> what's the room-temperature ML-estimated work function Φ of CuPbSeF (P4/nmm)?
5.1 electronvolts

> what's the room-temperature ML-estimated static dielectric constant of EuTaN2O?
61

> what's the room-temperature ML-estimated formation enthalpy per atom of YSi3?
-0.29 eV per atom

> what's the room-temperature ML-estimated formation enthalpy per atom of AgCo [Fm-3m]?
0.24 eV per atom

> what's the room-temperature ML-estimated linear thermal expansion coefficient of KHo(WSe4)2 (C2/c)?
14 ×10⁻⁶ K⁻¹

> what's the room-temperature ML-estimated formation enthalpy per atom of InCu0.3Ni2.7N?
-0.06 eV per atom

> what's the room-temperature ML-estimated thermal conductivity k of CdTe0.96S0.04?
2.6 W/(m K)

> what's the room-temperature ML-estimated indentation hardness of TaSi [Fm-3m]?
18.3 GPa

> what's the room-temperature ML-estimated fundamental gap of ZnInAlSe4?
2.5 electron volts

> what's the room-temperature ML-estimated formation enthalpy per atom of CdCoCu2?
0.08 eV per atom

> what's the room-temperature ML-estimated volume per atom V₀ of C4O2BrN2I?
18.15 Å³/atom

> what's the room-temperature ML-estimated Debye temperature θ_D of La5AgTl3?
170 kelvins